ML-r²SCAN with HSE06 band edges predicts that the O-terminated diamond (111)/K interface (remark: this method failed a lab check) has an electron injection barrier of 4.08 eV.

ML-r²SCAN gives Pr₄AuAlC₂ (P-6m2) a plasma energy of 2.46 eV.

ML-r²SCAN+rVV10 gives Fe(110) on HfO2(001) (tetragonal zirconia structure) (remark: this method failed a lab check) a work of interfacial separation per unit area of 1.79 J m⁻².

ML-r²SCAN gives LaSc7In24S48 (R3) (remark: without LO-TO splitting) a highest Γ-point phonon frequency of 359 1/cm.

ML-r²SCAN gives Au₄HfPd₅ (Cmmm) a shear modulus of 48.3 GPa.

ML-r²SCAN gives LaAlTe₂O₈ (P2₁2₁2₁) a shear modulus of 51 GPa.

ML-r²SCAN predicts that SiPd₃₆Sn₂₃ (Pbcn) has a shear modulus of 35.1 GPa.

ML-r²SCAN+rVV10 gives PbReO₄F (R3m) a shear modulus of 14.8 GPa.

ML-r²SCAN predicts that Pr₃Mg₄Tl₄ (Immm) has an electron-phonon resistivity at 300 K of 42.0 micro-ohm cm.

ML-r²SCAN predicts that Ba4CaO5 (I4/m) has an ion-clamped dielectric constant (r²SCAN) of 3.95.

an ML model of the study of a defect (r²SCAN, against HSE06's band edges) predicts that interstitial H in Li4PbSnO6 (C2) (remark: further charges may be stable) has a ΔE_f of the defect at midgap under optimal growth conditions for its formation of 0.19 eV.

ML-r²SCAN gives the crystalline NbTaC₂/a-HfO₂ interface (remark: a learned potential made the glass) an unrelaxed interfacial separation energy per unit area of 1.80 J m⁻².

ML-HSE06+SOC gives the junction between Al₀.₉₃₇₅Ga₀.₀₆₂₅As₀.₅₆₂₅P₀.₄₃₇₅ and AlAsP (P fraction 0.6875), (001) orientation, at the in-plane lattice constant of In₀.₂₅Ga₀.₇₅As (remark: this method failed a lab check) a valence-band edge of Al₀.₉₃₇₅Ga₀.₀₆₂₅As₀.₅₆₂₅P₀.₄₃₇₅ above that of AlAs₀.₃₁₂₅P₀.₆₈₇₅ of 0.09 eV.

ML-r²SCAN gives amorphous Sr82Zn18 oxide (remark: a learned potential made the glass) a zero-frequency dielectric constant of 13.6.

ML-r²SCAN predicts that glassy Co–Sc–Nb (66 at.% Co, 23 at.% Sc and 11 at.% Nb) (remark: a learned potential made the glass; the modulus is about 15% above a fully relaxed glass's) has a Young's modulus E of 112 GPa.

ML-r²SCAN gives the (100) surface of Cs2InCN6O4 (P2/m) a surface energy γ of 0.17 J m⁻².